Machine-learning estimates, not calculations

Sb(0001) on Sn-ended Ti2SnC(0001) (211 MAX structure); surrogate r2SCAN+rVV10 (remark: this method has passed no lab check, and failed one on pairs that react); work of separation (WoS): 0.6 J/m^2
cubic GaP(110)/cubic NaBr(100) junction; surrogate r2SCAN+rVV10; work of interfacial separation: 0.2 J/m^2
hexagonal YSi2(10-11)/orthorhombic Y4C5(100) junction; surrogate r2SCAN+rVV10; work of interfacial separation: 1.2 J/m^2
cubic LaZn(110)/trigonal CaI2(0001) junction; surrogate r2SCAN+rVV10 (remark: this method failed a lab check: work of separation); work of interfacial separation: 0.3 J/m^2